InAs0.1875P0.8125/In0.0625Al0.9375As heterojunction on In0.5625Al0.4375As(001)
functional: ML-HSE06 + SOC
remark: this method failed a lab check
valence band offset of InAs0.1875P0.8125 with respect to In0.0625Al0.9375As: 0.01 eV

In0.5Ga0.5Sb/In0.0625Al0.4375Ga0.5As0.25Sb0.75 heterojunction on InP(001)
functional: ML-HSE06 + SOC
remark: this method failed a lab check
valence band offset of In0.5Ga0.5Sb with respect to In0.0625Al0.4375Ga0.5As0.25Sb0.75: 0.55 eV

In0.625Ga0.375As/In0.125Ga0.875As0.75P0.25 heterojunction on InP(001)
functional: ML-HSE06 + SOC
remark: this method failed a lab check
valence band offset of In0.625Ga0.375As with respect to In0.125Ga0.875As0.75P0.25: -0.05 eV

Zn0.1875Cd0.8125Se/In0.25Al0.75As0.875Sb0.125 heterojunction on In0.1875Al0.8125As(001)
functional: ML-HSE06 + SOC
remark: this method failed a lab check
valence band offset of Zn0.1875Cd0.8125Se with respect to In0.25Al0.75As0.875Sb0.125: -0.65 eV

MgTe/CdSe0.5Te0.5 on InSb(110)
functional: ML-HSE06 + SOC
remark: this method failed a lab check
valence band offset of MgTe with respect to CdSe0.5Te0.5: -0.44 eV

In0.5Ga0.5As/GaAs0.6875P0.3125 heterojunction on GaAs(001)
functional: ML-HSE06 + SOC
remark: this method failed a lab check
valence band offset of In0.5Ga0.5As with respect to GaAs0.6875P0.3125: 0.27 eV

Al0.0625Ga0.9375P/In0.1875Al0.4375Ga0.375P heterojunction on GaAs(001)
functional: ML-HSE06 + SOC
remark: this method failed a lab check
valence band offset of Al0.0625Ga0.9375P with respect to In0.1875Al0.4375Ga0.375P: 0.30 eV

AlAs0.9375P0.0625/In0.625Al0.375As0.75P0.25 on GaAs(001)
functional: ML-HSE06 + SOC
remark: this method failed a lab check
valence band offset of AlAs0.9375P0.0625 with respect to In0.625Al0.375As0.75P0.25: -0.46 eV

MgS0.25Se0.75/In0.75Al0.25As on InAs(110)
functional: ML-HSE06 + SOC
remark: this method failed a lab check
valence band offset of MgS0.25Se0.75 with respect to In0.75Al0.25As: -1.75 eV

Al0.3125Ga0.6875As0.5625P0.4375/GaAs0.0625P0.8125Sb0.125 on In0.25Al0.75P(001)
functional: ML-HSE06 + SOC
remark: this method failed a lab check
valence band offset of Al0.3125Ga0.6875As0.5625P0.4375 with respect to GaAs0.0625P0.8125Sb0.125: -0.26 eV

ZnSe0.6875Te0.3125/In0.4375Ga0.5625P on In0.0625Al0.9375P(001)
functional: ML-HSE06 + SOC
remark: this method failed a lab check
valence band offset of ZnSe0.6875Te0.3125 with respect to In0.4375Ga0.5625P: 0.20 eV

Al0.75Ga0.25P/GaAs0.25P0.75 on InP(001)
functional: ML-HSE06 + SOC
remark: this method failed a lab check
valence band offset of Al0.75Ga0.25P with respect to GaAs0.25P0.75: -0.48 eV

In0.125Ga0.875As0.125P0.875/In0.5Al0.5As0.0625P0.9375 heterojunction on GaAs(001)
functional: ML-HSE06 + SOC
remark: this method failed a lab check
valence band offset of In0.125Ga0.875As0.125P0.875 with respect to In0.5Al0.5As0.0625P0.9375: 0.42 eV

Zn0.4375Mg0.5625Se/GaP heterojunction on InP0.75Sb0.25(110)
functional: ML-HSE06 + SOC
remark: this method failed a lab check
valence band offset of Zn0.4375Mg0.5625Se with respect to GaP: -1.21 eV

In0.6875Ga0.3125As/In0.1875Ga0.8125Sb on In0.125Al0.875Sb(001)
functional: ML-HSE06 + SOC
remark: this method failed a lab check
valence band offset of In0.6875Ga0.3125As with respect to In0.1875Ga0.8125Sb: -0.37 eV

Zn0.5625Cd0.4375Se/Cd0.125Mg0.875S0.625Se0.375 heterojunction on MgS(001)
functional: ML-HSE06 + SOC
remark: this method failed a lab check
valence band offset of Zn0.5625Cd0.4375Se with respect to Cd0.125Mg0.875S0.625Se0.375: 1.08 eV